# Approximate values from a learned model

orthorhombic Cu6Si5Bi6Pb3Au4Se12 (space group Pca2_1, orthorhombic)
functional: ML-r²SCAN
maximum longitudinal piezoelectric coefficient d33*: 6.6 pC/N